Neural-network predictions for known or invented materials.

an ML model of a dielectric-dependent hybrid with spin–orbit coupling gives β-In0.25Ga1.75O3/β-Al1.25Ga0.75O3 on β-Al0.5Ga1.5O3(−201) (remark: this method failed a lab check) a conduction band offset ΔEc (positive if lower in β-In0.25Ga1.75O3) of 1.14 eV. ML-r²SCAN predicts that a rhombohedral Y4MgRuCu2(10-14) slab (#166) has an E_vac − EF of 3.11 eV. ML-RPBE gives the (20-1) surface of Sc4NiPt5 (C2/m) a RPBE-calculated adsorption energy E_ads for CO of -1.43 eV. ML-r²SCAN gives tetragonal V5Ru (#136) an incompressibility of 225 GPa. ML-r²SCAN predicts that amorphous Hf-doped Ta2O5 (19 cation % Hf) (remark: a learned potential made the glass) has an εs of 18.5. ML-r2SCAN with HSE06 band edges predicts that Nb3Au on Ga2AsSb(110) (remark: this method failed a lab check) has a φBn of 0.10 eV. ML-r²SCAN predicts that Lu5Si2 (P4/m) has a modulus of rigidity (G) of 46.7 GPa. ML-r²SCAN gives Ga2AsSb (001) contacted by Sb a specific interface energy γi of 0.53 J m⁻². ML-r2SCAN and r2SCAN+rVV10 gives tetragonal Cs3ZnBr5 (#140) an electronic contribution to the dielectric constant of 2.87. ML-r²SCAN predicts that a neutral oxygen vacancy (V_{O}) in cubic Ca8MgGa3Mo4O24 (#221) (under oxygen-rich conditions) has an E_f of 4.75 eV. ML-r2SCAN with HSE06's shift predicts that amorphous aluminum-selenium-sulfur (34 at.% Al, 43 at.% Se and 23 at.% S) (remark: a learned potential made the glass; this method failed a lab check) has an estimated optical band gap Eg from the Tauc plot of 2.82 eV. ML-HSE06 predicts that the (010) surface of Sr2AlTaO6 (P21/c) (from the bulk band edges) has an ionization potential of 7.71 eV. ML-r2SCAN+rVV10 with HSE06 band edges predicts that a Ge (110) [Fd-3m]/NaF (110) [F-43m] junction has a valence band offset ΔEv (positive if lower in NaF) of 5.86 eV. ML-r²SCAN gives an amorphous SiO2/HfO2 stack with an oxide layer whose cations are 75% niobium and 25% vanadium (remark: a learned potential made the glass; this method failed a lab check; the HfO2 is largely crystalline) a ΔVt of -0.276 V. ML-r²SCAN predicts that tetragonal BiAl2S4 (#126) (remark: without LO-TO splitting) has a top zone-centre optical mode of 516 cm^-1. ML-HSE06 gives monoclinic Ca2(O2)Cl2 (#12) an electronic contribution to the dielectric constant of 2.70. ML-HSE06 predicts that amorphous arsenic-antimony-selenium (10 at.% As, 22 at.% Sb and 68 at.% Se) (remark: a learned potential made the glass) has an estimated bandgap energy with band tails omitted of 1.61 eV. ML-r²SCAN gives Mn in Ti at 600 K a ΔG_seg (bulk → GB) of -0.17 eV. ML-r²SCAN gives monoclinic La2Fe2C3 (#12) (remark: without LO-TO splitting) a top zone-centre optical mode of 853 cm^-1. ML-r2SCAN+rVV10 and PBEsol+U gives monoclinic K2PbThS4 (#10) a static k value of 20.4. ML-r²SCAN gives Th3HfO8 (P21/c) a r2SCAN-BTE orientationally averaged lattice thermal conductivity at 300 K in the isotopically pure limit of 5.3 W/m-K. ML-r2SCAN+rVV10 gives the (001) surface of Mg4CdTe5 (P21) a surface formation energy of 0.41 J m⁻². ML-r2SCAN+rVV10 predicts that the Zn (0001)–K-terminated KMgF3 (001) interface (remark: this method failed a lab check) has an ideal work of separation of 0.28 J m⁻². ML-r2SCAN+U gives the silicon–tellurium anti-site defect pair in triclinic SiTe8Se7O32 (#1) (charge: 0) a total energy change on exchanging the positions of two nearby atoms of 2.21 eV.